The numbers that follow are not calculations or measurements: all are machine-learned estimates of what the specified method would give. Some random noise has been added.

Surrogate r2SCAN predicts the relaxed work of adhesion for the Pd(001)/W-ended W2B(001) (CuAl2 structure) interface with O at a coverage of 0.89 ML (remark: not checked against measurements) to be 0.8 J/m².
For reference, the surrogate HSE06 binding energy (separated minus paired, all defects neutral) for the 1NN complex of an extra H atom between lattice sites with Cr at a site normally held by In in InGaAs2 (P-4m2) is 1.28 eV.
Q: What is the surrogate HSE06 pair binding energy (energy of the isolated neutral defects minus that of the neutral pair) for a vacant B site as a nearest neighbour of a single Zn interstitial in bulk hexagonal BN? A: about 9.4 eV.
For the defect-defect binding energy for SiGe, ordered as zinc blende (the real alloy is random) containing interstitial Nb and the B-on-Si substitution as nearest neighbours (remark: all defects neutral), the surrogate HSE06 value is 1.8 eV.
